ML-r2SCAN+rVV10 and r2SCAN predicts that GaKGe2F8 [P-1, #2] has a polaron mass for holes of 12.0 m₀.
ML-r2SCAN predicts that Fe12IrSi3 [Pmmm] has an energy of cohesion of 4.98 eV atom⁻¹.
ML-r2SCAN+rVV10 gives cubic Li(110) on a cubic Ir(100) substrate a minimum atom–atom distance between film and substrate of 2.52 Å.
ML-r2SCAN gives Mg3GaS4 [I-42m] a transverse sound velocity of 2.59 km/s.
ML-r2SCAN with HSE06 band edges gives TiSi2 deposited on diamond(001) (remark: this method failed a lab check) a p-SBH of 1.31 eV.
ML-r2SCAN gives Sn8Ni9Zr8 [F-43m, #216] an imaginary part of the dielectric constant due to interband transitions at 1 eV of 7.7.
ML-r2SCAN predicts that Bi2Ru2Ge2N [C2/m] has a largest principal value of ωp of 3.77 eV.
ML-r2SCAN predicts that GaInPt2Mg4 [P-6m2, #187] has a density of 7.56 g cm⁻³.
ML-r2SCAN gives a neutral palladium-site vacancy in Pd3O4 [Fd-3m, #227] (Pd-rich) a variation of the total magnetic moment of -0.01 μB.
ML-r2SCAN and HSE06 predicts that Fr3Na2F5 [I4/mmm] has an electronic dipole polarizability of 15.6 Å³ per formula unit.
ML-r2SCAN gives Rh3Pd5Co2Ti9 [P2_1/m, #11] a volume of 14.8 Å³/atom.
ML-r2SCAN+rVV10 with HSE06 band edges gives tetragonal CdZnTe2(100) [zincblende (110)]/trigonal Te(10-10) a CBM of CdZnTe2 relative to Te of 0.74 eV.